{"formula": "rhombohedral Zn₄SnW₂O₁₂", "sg": "R-3", "xc": "ML-r²SCAN", "static relative permittivity": 35.7}
{"formula": "orthorhombic YPt₄Ta", "sg": "Cmmm", "xc": "ML-r²SCAN", "formation energy per atom [eV atom⁻¹]": -0.98}
{"formula": "a-Ba₃Se₅₄Te₄₃", "xc": "ML-r2SCAN+rVV10", "remark": "a learned potential made the glass", "dens. [g/cm³]": 5.10}
{"formula": "film of BaTe₃(001) [P-42₁m] on Sr₂NI(11-20) [R-3m], lattice match 2", "xc": "ML-r2SCAN+rVV10 with HSE06 band edges", "valence band offset of the film with respect to the substrate [eV]": -0.28}
{"formula": "orthorhombic CaSO₄", "sg": "Cmcm", "case": "fluorine dopant on an oxygen site (F_{O}), in the growth that favours it most", "xc": "ML-r2SCAN with HSE06 band edges", "remark": "further charges may be stable", "energy of defect formation with the Fermi level at the gap centre [eV]": 1.47}
{"formula": "monoclinic Pt₅Ga₂", "sg": "C2/c", "case": "(111) face", "xc": "ML-r²SCAN", "adsorption energy E_ads of H at the r2SCAN level [eV]": -0.64}
{"formula": "monoclinic Ti₂V₇In₂Ru₃", "sg": "C2/m", "xc": "ML-r²SCAN", "estimated band-gap energy [eV]": 0.00}
{"formula": "monoclinic Zr₆P₂S", "sg": "C2/m", "xc": "ML-r²SCAN", "estimated band-gap energy [eV]": 0.00}
{"formula": "OsFeTe₃ bilayer", "xc": "ML-r2SCAN+rVV10", "remark": "this method failed a lab check", "work of adhesion (Wad) [J/m^2]": 0.390}
{"formula": "YNi2B2Co", "sg": "I4/mmm", "xc": "ML-r²SCAN", "modulus of rigidity (G) [GPa]": 111}
{"formula": "a-Hf₀.₈₈Al₀.₁₂O₀.₉₁N₀.₆₈₇", "xc": "ML-r2SCAN+rVV10", "remark": "a learned potential made the glass", "dens. [g/cm³]": 9.46}
{"formula": "κ-AlF₃", "case": "(221) face, from the bulk band edges", "xc": "ML-r²SCAN", "ionization potential [eV]": 11.45}
{"formula": "monoclinic NdSeF", "sg": "C2", "xc": "ML-r²SCAN", "remark": "without LO-TO splitting", "highest Γ-point phonon frequency [cm-1]": 326}
{"formula": "trigonal NaMg₂Ga₂Cu₂Ag", "sg": "P-31m", "xc": "ML-r2SCAN, quasi-harmonic to first order", "direction-averaged linear expansion coefficient αL(300 K) computed with the r2SCAN functional [ppm/°C]": 23.3}
{"formula": "monoclinic RbK₂YF₆", "sg": "P2₁/c", "xc": "ML-r²SCAN", "electron band mass [m0]": 0.58}
{"formula": "trigonal Y₆TiPtO₁₂", "sg": "P-3", "xc": "ML-r²SCAN", "direction-averaged coefficient of linear thermal expansion (CLTE) at 300 K [ppm/°C]": 8.1}
{"formula": "tetragonal Rb₂ZnSnS₄", "sg": "I-42m", "xc": "ML-r2SCAN+rVV10", "remark": "without LO-TO splitting", "highest Γ-point phonon frequency [cm-1]": 358}
{"formula": "a-Si₃₆Sb₁₀As₇Se₄₇", "xc": "ML-r2SCAN with HSE06's shift", "remark": "a learned potential made the glass; this method failed a lab check", "estimated E_Tauc [eV]": 1.65}
{"formula": "trigonal Sr₂CaS₃", "sg": "P-3m1", "case": "at 300 K", "xc": "ML-r2SCAN+rVV10", "lattice contribution to thermal conductivity in the isotopically pure limit [W/(m K)]": 8.8}
{"formula": "tetragonal Ti₅Rh₄Ru", "sg": "P4/mmm", "xc": "ML-r²SCAN", "formation energy per atom [eV atom⁻¹]": -0.80}
{"formula": "amorphous 52HfO₂–24WO₃–24SrO (mol%)", "xc": "ML-r²SCAN", "remark": "a learned potential made the glass", "static dielectric constant ε0": 14.4}
{"formula": "bilayer VRuS4", "xc": "ML-r2SCAN+rVV10", "remark": "this method failed a lab check", "work of adhesion (Wad) [J/m^2]": 0.378}
{"formula": "Ba5RhAu2O", "sg": "Cmc21", "case": "(010) surface", "xc": "ML-r²SCAN", "electron work function [eV]": 2.25}
{"formula": "orthorhombic AlGa₁₅Fe₂O₂₇", "sg": "Imm2", "xc": "ML-r2SCAN+rVV10", "hole mass [m0]": 7.3}